Estimated by a model fitted to DFT

Crystal; Space group; Case; Functional; Result
4H-carborundum; P6_3mc; Bi replacing C next to P replacing C (BiC–PC); estimated HSE06 hybrid DFT; complex binding energy (neutral pair from neutral constituents, isolated defects minus complex) 0.88 eV
zinc monoxide (ZnO); -; P replacing Zn next to a Li interstitial defect (P_Zn–Li_i); surrogate HSE06 hybrid DFT; complex binding energy (neutral pair from neutral constituents, isolated defects minus complex) -0.33 eV
rutile tin(IV) oxide; P4_2/mnm; Nb replacing Sn next to Ta replacing Sn (NbSn–TaSn); ML-HSE06 hybrid DFT; complex binding energy ((Nb_Sn-Ta_Sn)^{••} from Nb_Sn^{•} + Ta_Sn^{•}, isolated defects minus complex) -0.22 eV
gallium mononitride (GaN); -; Cl replacing N next to Y replacing Ga (ClN–YGa); ML-estimated HSE06 hybrid DFT; complex binding energy ((Cl_N-Y_Ga)^{×} from Cl_N^{×} + Y_Ga^{×}, isolated defects minus complex) 0.14 eV